Approximate values: calculated results with some random noise added.

For the second variant of the (10-13) ruthenium grain boundary with one atom removed from the large-volume site and one from the small-volume site in a 2-fold cell, approximate r²SCAN (Ansatz, relaxing) gives the segregation energy per defect as -1.03 eV.
For a system consisting of the W Σ3(112) GB with interstitial F (site 1), interstitial Si (site 3) and substitutional S (tight site) in a 3× supercell, the approximate r²SCAN segregation energy per defect is about -0.3 eV.
For a system consisting of a Σ17(223) grain boundary in Cu, second form, with S for its roomy atom, the approximate r²SCAN segregation energy per defect is -0.56 eV.
Going by approximate r²SCAN, the segregation energy per defect for a Σ5(310) grain boundary in Mo with C in hole 1 and C in hole 3 should be -1.78 eV.
Applied to a 3-fold supercell of the copper Σ3(111) grain boundary containing an open-site vacancy and substitutional sulfur on the compressed site, approximate r²SCAN (Ansatz, on a learned potential's structure, mesh ang: 32) gives the segregation energy per defect as about -0.47 eV.
Approximate r²SCAN (Ansatz, on a learned potential's structure, mesh ang: 32) predicts the segregation energy per defect for a Σ5(310) grain boundary in Cu with S in hole 1 and O for its roomy atom to be about -1.46 eV.
